Estimates, from a fitted model

# ML-estimated atomic volume Ω [Å³]; ML-estimated Debye temperature [K]; ML-estimated compression modulus [gigapascals]
GeSn6S8: 25.4 206 24.8
Ta0.01Nb0.99AlNi2: 13.31 287 173
Co6SnP4I6: 22.7 218 41.7
PH6Os6BrO3: 11.82 288 104
K2EuPWSe8: 28.6 150 20.4
Ho2NiTe2S2O14: 13.24 353 58
Bi2Pb2O7: 14.48 296 133
PH4VS2: 13.48 316 21.1